Machine-learning estimates, not calculations

[surrogate r²SCAN+rVV10] I4/m Nb5Te4(110) on P4/nmm LaCuOSe(100) (remark: this method failed a lab check: work of separation): interfacial work of separation = 0.67 J m⁻²
[surrogate r²SCAN+rVV10] cubic HoTl (110) on top of tetragonal FePt (001): interfacial work of separation = 3.56 J m⁻²
[surrogate r²SCAN+rVV10] cubic BaSnO3 (100) on top of orthorhombic FeSe2 (101): interfacial work of separation = 0.73 J m⁻²
[surrogate r²SCAN+rVV10] cubic Cu3Au (100) on top of monoclinic HfSe3 (101) (remark: this method failed a lab check: work of separation): interfacial work of separation = 1.86 J m⁻²